Within ML-r2SCAN+rVV10, amorphous silver-gallium-silicon-sulfur (11 at.% Ag, 9 at.% Ga, 11 at.% Si and 69 at.% S) (remark: a learned potential made the glass) is found to have a per-atom formation energy of -0.29 eV/atom.

a-Al$_{31.5}$Si$_{13.5}$O$_{16.5}$N$_{38.5}$ was studied in ML-r2SCAN+rVV10 (remark: a learned potential made the glass), where its per-atom formation energy equals -1.80 eV/atom.

potassium-silicon metallic glass (61 at.% K and 39 at.% Si, mass density 2.362 g cm⁻³) was studied in ML-r2SCAN+rVV10 (remark: a learned potential made the glass), where its per-atom formation energy equals -0.15 eV/atom.

amorphous germanium-tellurium-selenium (41 at.% Ge, 32 at.% Te and 27 at.% Se) was studied in ML-r2SCAN+rVV10 (remark: a learned potential made the glass), where its per-atom formation energy equals -0.03 eV/atom.

Within ML-r2SCAN+rVV10, a-Zr$_{19.6}$Al$_{11.4}$Sr$_{8.2}$O$_{53.5}$N$_{7.3}$ (remark: a learned potential made the glass) is found to have a per-atom formation energy of -3.21 eV/atom.

a-Zr$_{12.8}$B$_{10}$Al$_{8.4}$Si$_{8.8}$O$_{39.1}$N$_{21}$ was studied in ML-r2SCAN+rVV10 (remark: a learned potential made the glass), where its per-atom formation energy equals -2.43 eV/atom.

a-Si$_{27.7}$B$_{9.2}$O$_{50.4}$N$_{12.6}$ was studied in ML-r2SCAN+rVV10 (remark: a learned potential made the glass), where its per-atom formation energy equals -2.42 eV/atom.

Within ML-r2SCAN+rVV10, melt-quenched amorphous tin silicon indium oxide (Si/(Sn+Si+In) = 0.27, In/(Sn+Si+In) = 0.24) (remark: a learned potential made the glass) is found to have a per-atom formation energy of -2.06 eV/atom.

Within ML-r2SCAN+rVV10, amorphous S3Te63Se34 (remark: a learned potential made the glass) is found to have a per-atom formation energy of 0.11 eV/atom.

amorphous Co77Nb13Si10 was studied in ML-r²SCAN (remark: a learned potential made the glass), where its per-atom formation energy equals -0.01 eV/atom.

Within ML-r2SCAN+rVV10, a-Zn$_{17.5}$Sn$_{14.7}$Te$_4$In$_{3.6}$O$_{60.2}$ (remark: a learned potential made the glass) is found to have a per-atom formation energy of -1.68 eV/atom.

Within ML-r2SCAN+rVV10, amorphous B71Nb22Sr7 oxide (remark: a learned potential made the glass) is found to have a per-atom formation energy of -2.65 eV/atom.

amorphous Ga80W13Ge7 oxide was studied in ML-r2SCAN+rVV10 (remark: a learned potential made the glass), where its per-atom formation energy equals -2.01 eV/atom.

a-La$_{21}$Hf$_{13.1}$Si$_{3.4}$O$_{58.8}$N$_{3.8}$ was studied in ML-r2SCAN+rVV10 (remark: a learned potential made the glass), where its per-atom formation energy equals -3.56 eV/atom.

a-Si$_{33.6}$Ca$_{4.1}$O$_{44.2}$N$_{18.1}$ was studied in ML-r2SCAN+rVV10 (remark: a learned potential made the glass), where its per-atom formation energy equals -2.38 eV/atom.

Within ML-r2SCAN+rVV10, amorphous germanium-selenium-sulfur (8 at.% Ge, 59 at.% Se and 33 at.% S) (remark: a learned potential made the glass) is found to have a per-atom formation energy of 0.04 eV/atom.

Within ML-r2SCAN+rVV10, amorphous Zr63Hf25Sr12 oxynitride with 55% N (remark: a learned potential made the glass) is found to have a per-atom formation energy of -2.52 eV/atom.

amorphous Ta46Mg34Al20 oxide was studied in ML-r2SCAN+rVV10 (remark: a learned potential made the glass), where its per-atom formation energy equals -3.07 eV/atom.

Within ML-r2SCAN+rVV10, a-Si$_{0.151}$C$_{0.849}$:H (7 at.% H, mass density 2.803 g cm⁻³) (remark: a learned potential made the glass) is found to have a per-atom formation energy of 0.52 eV/atom.

Within ML-r²SCAN, zirconium-boron-carbon metallic glass (86 at.% Zr, 6 at.% B and 8 at.% C) (remark: a learned potential made the glass) is found to have a per-atom formation energy of -0.06 eV/atom.

zirconium-magnesium-cobalt metallic glass (75 at.% Zr, 18 at.% Mg and 7 at.% Co) was studied in ML-r²SCAN (remark: a learned potential made the glass), where its per-atom formation energy equals 0.10 eV/atom.

Within ML-r2SCAN+rVV10, amorphous Ge31Ga14Te33Se22 (remark: a learned potential made the glass) is found to have a per-atom formation energy of -0.16 eV/atom.

Within ML-r2SCAN+rVV10, amorphous germanium-silicon-tellurium-sulfur (17 at.% Ge, 14 at.% Si, 36 at.% Te and 33 at.% S) (remark: a learned potential made the glass) is found to have a per-atom formation energy of -0.24 eV/atom.

a-La$_{19.6}$Sn$_{15.5}$In$_{1.8}$O$_{63.1}$ was studied in ML-r2SCAN+rVV10 (remark: a learned potential made the glass), where its per-atom formation energy equals -2.80 eV/atom.

amorphous germanium-silicon-tellurium (16 at.% Ge, 59 at.% Si and 25 at.% Te) was studied in ML-r2SCAN+rVV10 (remark: a learned potential made the glass), where its per-atom formation energy equals 0.14 eV/atom.

amorphous Si53B24Sr12Al11 oxide was studied in ML-r2SCAN+rVV10 (remark: a learned potential made the glass), where its per-atom formation energy equals -2.95 eV/atom.

amorphous Al59La25Mg16 oxynitride with 21% N was studied in ML-r2SCAN+rVV10 (remark: a learned potential made the glass), where its per-atom formation energy equals -2.87 eV/atom.

a-Zr$_{18.2}$Hf$_{11.1}$Lu$_{2.4}$Ti$_2$O$_{66.3}$ was studied in ML-r2SCAN+rVV10 (remark: a learned potential made the glass), where its per-atom formation energy equals -3.68 eV/atom.

Within ML-r²SCAN, molybdenum-gallium-cobalt metallic glass (49 at.% Mo, 40 at.% Ga and 11 at.% Co) (remark: a learned potential made the glass) is found to have a per-atom formation energy of 0.10 eV/atom.

Within ML-r2SCAN+rVV10, amorphous zirconium-phosphorus-oxygen (29 at.% Zr, 67 at.% P and 4 at.% O, mass density 2.424 g cm⁻³) (remark: a learned potential made the glass) is found to have a per-atom formation energy of -0.90 eV/atom.

Within ML-r2SCAN+rVV10, amorphous silicon-tellurium-selenium (12 at.% Si, 67 at.% Te and 21 at.% Se) (remark: a learned potential made the glass) is found to have a per-atom formation energy of -0.01 eV/atom.

Within ML-r2SCAN+rVV10, amorphous aluminum-hydrogen (16 at.% Al and 84 at.% H, mass density 2.826 g cm⁻³) (remark: a learned potential made the glass) is found to have a per-atom formation energy of 0.17 eV/atom.